# Approximate values from a learned model (not calculations)

Task: estimate the ML-HSE06 + spin-orbit coupling result for In0.25Al0.75N/InN on GaN(10−10) (remark: this method failed a lab check).
Answer: electron barrier from the first layer into the second -1.28 eV

Task: estimate the ML-r²SCAN+rVV10 result for a-Hf19.4Al11.8Si11O16.2N41.6 (remark: a learned potential made the glass).
Answer: formation energy -1.96 eV/atom

Q: What does ML-r²SCAN+rVV10 with HSE06 band edges give for rhombohedral NaLuS2(0001) with a cubic ScAl3(111) overlayer (remark: this method failed a lab check)?
A: The electron barrier is 2.70 eV.

Task: estimate the ML-r²SCAN result for orthorhombic MgPd [Cmcm].
Answer: phonon-limited resistivity at 300 K 5.2 μΩ cm

Q: What does ML-r²SCAN give for monoclinic Na2Mn2VSe6 [C2/m]?
A: The formation energy is -0.97 eV/atom.

Task: estimate the ML-r²SCAN, quasi-harmonic to first order result for ScNi3C [Pm-3m].
Answer: mean linear thermal expansion at 300 K by r2SCAN 10.5 10⁻⁶/K

Task: estimate the ML-HSE06 result for Li on Cd's site in BeCdSi2P4 [I-4] (remark: further charges may be stable).
Answer: transition level above valence band (0/-1) 0.07 eV

Q: What does ML-r²SCAN give for CaY5Zn6 [Aem2]?
A: The plasma frequency is 3.36 eV.